Properties predicted by machine learning for real and hypothetical materials (not calculations):

ML-r2SCAN+rVV10 run on amorphous aluminum tungsten oxide (Al₀.₈₆W₀.₁₄O₁.₇₁) (remark: a learned potential made the glass) finished: Young's modulus = 129 GPa
ML-DD-RSH-CAM run on CrVO4-type indium vanadate, Hᵢ (remark: further charges may be stable) finished: transition level above valence band (+1/0) = 3.13 eV
ML-r2SCAN run on Ca5In2S8 in P-3m1 (remark: without LO-TO splitting) finished: top optical phonon = 373 cm-1
ML-r2SCAN+D3 run on a-Si-Sb (22 at.% Sb, balance Si) (remark: a learned potential made the glass) finished: formation energy = -0.23 eV/atom